Estimates from a network trained on simulations for real and hypothetical materials:

Within ML-HSE06 with spin-orbit coupling where it matters, Li2SnAs2Se6 in P1 is found to have an average electron effective mass of 0.50 m_e.
Within ML-DFT (r2SCAN), RbKHfO3 in C2/c is found to have an average electron effective mass of 0.48 m_e.
CuSr5O6 in C2/m was studied in ML-HSE06 + SOC, where its average electron effective mass equals 15.6 m_e.
Within ML-r2SCAN+rVV10, K2BrI in R-3m is found to have an average electron effective mass of 0.36 m_e.
Within ML-r2SCAN+rVV10, Sr3CaZr2Se2S6 in Cmm2 is found to have an average electron effective mass of 0.45 m_e.
Within ML-DFT (r2SCAN), Tb12Si10As2Se41 in P-1 is found to have an average electron effective mass of 2.40 m_e.
Na3Tl3CaBr8 in R-3m was studied in ML-r2SCAN+rVV10, where its average electron effective mass equals 0.57 m_e.
Si7H11N3O in P2_1/m was studied in ML-r2SCAN+rVV10, where its average electron effective mass equals 1.65 m_e.
Y2Sr2FeSi2O10 in P21/c was studied in ML-r2SCAN+U, where its average electron effective mass equals 12.1 m_e.
C14H19IO4 in P2_1 was studied in ML-r2SCAN+rVV10, where its average electron effective mass equals 8.6 m_e.
Within ML-r2SCAN+rVV10, Bi24Te3MoO48 in R-3 is found to have an average electron effective mass of 3.3 m_e.
Within ML-DFT (r2SCAN), Zn2SnGeAs4O16 in C2/m is found to have an average electron effective mass of 0.33 m_e.
SmCu(CN2)2 in Pbcn was studied in ML-DFT (r2SCAN), where its average electron effective mass equals 1.05 m_e.
BSeF in P2_1/m was studied in ML-r2SCAN+rVV10, where its average electron effective mass equals 0.42 m_e.
K2SnTeO6 in Cmm2 was studied in ML-DFT (r2SCAN), where its average electron effective mass equals 0.36 m_e.
Within ML-DFT (r2SCAN), TlLu2F7 in Cmmm is found to have an average electron effective mass of 0.96 m_e.
C4H10AuYO3 in P-1 was studied in ML-r2SCAN+rVV10, where its average electron effective mass equals 1.36 m_e.
Within ML-DFT (r2SCAN), ThAuGa in F-43m is found to have an average electron effective mass of 0.32 m_e.
BaGeF in R-3m was studied in ML-DFT (r2SCAN), where its average electron effective mass equals 0.32 m_e.
Within ML-r2SCAN+rVV10, La2CuI6Cl2 in C2/m is found to have an average electron effective mass of 7.9 m_e.
Within ML-r2SCAN+U+rVV10, cesium magnesium iodide (CsMgI3) in P4/mmm is found to have an average electron effective mass of 0.35 m_e.
Ca4GeSi in R-3m was studied in ML-DFT (r2SCAN), where its average electron effective mass equals 0.43 m_e.
Within ML-DFT (r2SCAN), CuCrHfS4 in Imma is found to have an average electron effective mass of 0.43 m_e.
Within ML-r2SCAN+rVV10, MgHg2S3 in Cmc2_1 is found to have an average electron effective mass of 0.152 m_e.
aluminium oxyhydroxide (AlO(OH)) in R3m was studied in ML-DFT (r2SCAN), where its average electron effective mass equals 0.44 m_e.
Fe12H12N2O8S in P-1 was studied in ML-r2SCAN+rVV10, where its average electron effective mass equals 10.2 m_e.
Lu7Cu7WSe17 in P-1 was studied in ML-r2SCAN+rVV10, where its average electron effective mass equals 2.18 m_e.
Within ML-r2SCAN+U, Li2NiP2O7 in P2_1 is found to have an average electron effective mass of 33 m_e.
Within ML-r2SCAN+rVV10, CsPuCl4 in P2_1/c is found to have an average electron effective mass of 19.1 m_e.
Within ML-DFT (r2SCAN), BaMgNiH4 in P2_13 is found to have an average electron effective mass of 1.74 m_e.
Within ML-DFT (r2SCAN), Zn6TcO8 in Fm-3m is found to have an average electron effective mass of 0.39 m_e.
OsOI2 in Immm was studied in ML-r2SCAN+rVV10, where its average electron effective mass equals 0.33 m_e.